According to ML-HSE06, Li at the Ca position in SrCaSn (space group Pnma) (remark: further charges may be stable) has a (0/-) CTL above the VBM of 0.00 eV.
According to ML-HSE06, Be at the Al position in InAl2As3 (space group Cc) (remark: further charges may be stable) has a (0/-) CTL above the VBM of 0.02 eV.
According to ML-r2SCAN with HSE06 band edges, Mg at the In position in InAl2P3 (space group Cc) (remark: further charges may be stable) has a (0/-) CTL above the VBM of 0.08 eV.
At the ML-r2SCAN with HSE06 band edges level, interstitial Te in Sr3Te4O11 (space group P-1) (remark: further charges may be stable) shows a (0/-) CTL above the VBM of 2.87 eV.
According to ML-r2SCAN+rVV10 with HSE06 band edges, F at the O position in C16H12K2O6 (space group P2_1/c) (remark: further charges may be stable) has a (0/-) CTL above the VBM of 4.55 eV.
At the ML-HSE06 level, Zn on In's site in Zn3In5Cu2Ag3S13 (space group Cm) (remark: further charges may be stable) shows a (0/-) CTL above the VBM of 0.09 eV.
At the ML-r2SCAN with HSE06 band edges level, Sc at the Bi position in BiGdTeO6 (space group P312) (remark: further charges may be stable) shows a (0/-) CTL above the VBM of 3.28 eV.
According to ML-HSE06, N at the P position in Sr3P14 (space group P2_1/c) (remark: further charges may be stable) has a (0/-) CTL above the VBM of 2.47 eV.
At the ML-r2SCAN+rVV10 with HSE06 band edges level, Mg on Al's site in Ag2InAlSe4 (space group I-4) (remark: further charges may be stable) shows a (0/-) CTL above the VBM of 0.09 eV.
According to ML-r2SCAN with HSE06 band edges, Li on Sr's site in SrTeO4 (space group Pbcn) (remark: further charges may be stable) has a (0/-) CTL above the VBM of 1.73 eV.
According to ML-r2SCAN with HSE06 band edges, K at the Ba position in BaHf(PO4)2 (space group C2/m) (remark: further charges may be stable) has a (0/-) CTL above the VBM of 1.53 eV.
At the ML-r2SCAN with HSE06 band edges level, Sc on La's site in La2Si2O7 (space group C2/m) (remark: further charges may be stable) shows a (0/-) CTL above the VBM of 5.93 eV.
At the ML-r2SCAN with HSE06 band edges level, Mg on the Co site in Mg14ZnCoO16 (space group Pmmm) (remark: further charges may be stable) shows a (0/-) CTL above the VBM of 4.40 eV.
According to ML-r2SCAN with HSE06 band edges, a Br monovacancy in SrScO2Br (space group Cmcm) (remark: further charges may be stable) has a (0/-) CTL above the VBM of 4.84 eV.
According to ML-HSE06, a Hg monovacancy in HgCu2Se2 (space group Pnma) (remark: further charges may be stable) has a (0/-) CTL above the VBM of 0.06 eV.
According to ML-r2SCAN+rVV10 with HSE06 band edges, Be on the In site in Be3In2O6 (space group R3) (remark: further charges may be stable) has a (0/-) CTL above the VBM of 1.44 eV.